Surrogate-model predictions

Crystal, Theory, Remark, Separation work [J m⁻²]
film of bcc Li(110) on orthorhombic RuGa2(001), estimated r2SCAN+rVV10, this method failed a lab check: work of separation, 2.3
film of AuCu3-type TmIn3(110) on orthorhombic BaPd(010), estimated r2SCAN+rVV10, -, 1.5
Pbam PbZrO3(001) on I4/mmm Ba2PbO4(001), estimated r2SCAN+rVV10, -, 2.7
Pm-3m TbHg(110) on Pm-3m Ti3AlN(110), estimated r2SCAN+rVV10, -, 3.1
film of rock-salt NdSb(100) on MAX-phase Ti2GaN(10-11), estimated r2SCAN+rVV10, -, 1.5
film of columbite CaNb2O6(100) on hexagonal GaN(11-20), estimated r2SCAN+rVV10, -, 1
film of orthorhombic Sr2Sn(001) on cubic MgSe(100), estimated r2SCAN+rVV10, -, 0.6
P-4m2 Si3Ge(210) [diamond structure (310)] on Pna21 BiInO3(100), estimated r2SCAN+rVV10, -, 1.9
Fm-3m CdF2(111) on P-3m1 Tm2O2S(0001), estimated r2SCAN+rVV10, -, 1.6
film of hexagonal Nb5N6(10-10) on tetragonal Sr4P2O(001), estimated r2SCAN+rVV10, this method failed a lab check: work of separation, 2
Fm-3m Ir(100) on I-4 Zr3Te(110), estimated r2SCAN+rVV10, -, 6.4
C2/m TaSb2(20-1) on P-6m2 MoC(10-10), estimated r2SCAN+rVV10, -, 2